YInS3 (P212121)
functional: ML-r2SCAN+rVV10
bulk modulus K: 69 GPa

interface of Ga₀.₈₁₂₅In₀.₁₈₇₅As with In₀.₁₈₇₅Al₀.₀₆₂₅Ga₀.₇₅As on GaAs(001)
functional: ML-HSE06+SOC
remark: this method failed a lab check
band offset VBM(In₀.₁₈₇₅Ga₀.₈₁₂₅As) − VBM(In₀.₁₈₇₅Al₀.₀₆₂₅Ga₀.₇₅As): 0.03 eV